Estimated by a model fitted to DFT

Crystal & Theory & Remark & Work per unit area to separate the interface into two free surfaces [J m⁻²] \\
\hline
bcc Nb(110) on a cubic FeCo(110) substrate & estimated r2SCAN+rVV10 & - & 4.9 \\
tetragonal CaMoO$_4$(001) on a hexagonal Si$_3$N$_4$(10-10) substrate & estimated r2SCAN+rVV10 & - & 1.42 \\
cubic Mo$_3$Si(100) on an InSe(0001) (P-6m2) substrate & estimated r2SCAN+rVV10 & this method failed a lab check: work of separation & 1.78 \\
P63/mmc C(0001) on R-3m Bi4Se3(0001) & estimated r2SCAN+rVV10 & - & 0.32 \\